- Bi2CaMg2 [P-3m1], Li_Mg center: ML-r2SCAN+rVV10 with HSE06 band edges (remark: further charges may be stable) (0/-) CTL above the VBM 0.01 eV